Predictions of a model fitted to DFT for known or invented materials (not calculations):

HgCd3S4 [Pcc2] by ML-r2SCAN -> ε_inf 6.08
amorphous Al72Si28 oxide by ML-r2SCAN (remark: a learned potential made the glass) -> static relative permittivity 7.12
P63/mmc Zr(10-10) on P63/m Sr3GaN3(0001) by ML-r²SCAN+rVV10 (remark: this method failed a lab check) -> work of separation (WoS) 2.70 J/m2
ordered K1.5Na1.5Bi [P-3m1, trigonal], substitutional vanadium on the Bi site by ML-r²SCAN with HSE06 band edges (remark: further charges may be stable) -> (+1/0) CTL above the VBM 0.31 eV
BiTiTaO6 [P1, triclinic] by ML-r²SCAN+U -> compression modulus 116 GPa
PtVIr4Zn2 [P4/mmm, tetragonal] by ML-r2SCAN -> free-carrier plasma frequency 4.07 eV
BaAl4S7 [Pnma, orthorhombic] by ML-r2SCAN -> modulus of rigidity (G) 20.6 GPa
Ba3Ag2Sn8Te12(01-1) surface [P-1, triclinic] by ML-r²SCAN+rVV10 -> surface energy γ 0.38 J/m2
a-P0.5In0.5O1.22N0.52/4H-SiC gate stack by ML-r²SCAN with hybrid band edges (remark: a learned potential made the glass; this method failed a lab check) -> conduction-edge offset (P0.5In0.5O1.22N0.52 relative to 4H-SiC) -0.28 eV
ScPd5Ge [P4/mmm, tetragonal] by ML-r2SCAN -> E_f -0.74 eV/atom
PtSi/F-terminated diamond(110) interface by ML-r²SCAN with HSE06 band edges (remark: this method failed a lab check) -> Schottky barrier to the conduction band 1.03 eV
CaW/a-Al2O3 gate stack by ML-r2SCAN (remark: a learned potential made the glass; this method failed a lab check) -> metal gate effective work function 3.28 eV
P-62m SrAs(10-10) on top of Fd-3m Ge(111) by ML-r²SCAN+rVV10 with HSE06 band edges -> E_v(SrAs) - E_v(Ge) -0.51 eV
crystalline Zr3Hf on amorphous ZrO2 with 4.5 O/nm² between them by ML-r2SCAN (remark: a learned potential made the glass) -> ideal work of separation with unrelaxed surfaces 3.73 J/m2
a-ZrPOx (Zr:P = 53:47) by ML-r²SCAN+rVV10 (remark: a learned potential made the glass) -> E_form -3.10 eV/atom
P63/mmc MnBi(10-10) on Pnma PrGaO3(001) by ML-r²SCAN+rVV10 with HSE06 band edges (remark: this method failed a lab check; 4f levels left out) -> Schottky barrier to the conduction band 1.67 eV
ZnNiPd3O8(0001) surface [R-3m, rhombohedral] by ML-r2SCAN -> surface energy γ 0.67 J/m2
LiScNiSn [F-43m, cubic] by ML-r2SCAN -> ε_inf 21.6
ZnIn2O4 (zinc indate) [Fd-3m, cubic] by ML-r²SCAN+rVV10, without spin-orbit coupling, over all directions -> electron effective mass 0.221 m_e
La2Zn5Ga6Ir3Pd2 [Cmcm] by ML-r2SCAN -> free-carrier plasma frequency 3.15 eV
a-Ge–Se (12 at.% Ge and 88 at.% Se) by ML-r²SCAN+D3 (remark: a learned potential made the glass) -> E_form -0.01 eV/atom
interface of PbTiO3 with BaTiO3 grown on LSAT(001) by an ML model of a dielectric-dependent hybrid+SOC (remark: this method failed a lab check) -> E_v(PbTiO3) - E_v(BaTiO3) 1.00 eV
CHKN2 (monopotassium cyanamide) [P212121, orthorhombic] by ML-r²SCAN and r²SCAN+rVV10 -> ε_inf 2.51
TlHF2 [Pmn21] by ML-r²SCANh -> ε_inf 2.98
Pd5TlP [P4/mmm, tetragonal] by ML-PBEsol+SOC -> ρ(300 K) 14.8 micro-ohm cm
YAg3Sb2Cl12 [Cmmm, orthorhombic] by ML-r²SCAN+rVV10 -> electron effective mass 1.05 m_e
film of Fm-3m LaBi(100) on Fd-3m MgRh2O4(100) by ML-r²SCAN+rVV10 with HSE06 band edges (remark: this method failed a lab check) -> Schottky barrier to the conduction band 1.52 eV
R-3m As(0001) on Pnma CaH2(100) by ML-r²SCAN+rVV10 (remark: this method failed a lab check) -> work of separation (WoS) 0.41 J/m2
film of Pm-3m RuAl(111) on P41212 SiO2(101) by ML-r²SCAN+rVV10 with HSE06 band edges (remark: this method failed a lab check) -> Schottky barrier to the conduction band 3.14 eV
Mn3In5Co3SnB6W6 [R3, rhombohedral] by ML-r2SCAN -> estimated bandgap 0.00 eV
Sr3Au7Pt4 [C2/m, monoclinic] by ML-r2SCAN -> E_f -0.60 eV/atom
CuO2 [P21/c] by ML-r²SCAN+U -> electron effective mass 1.59 m_e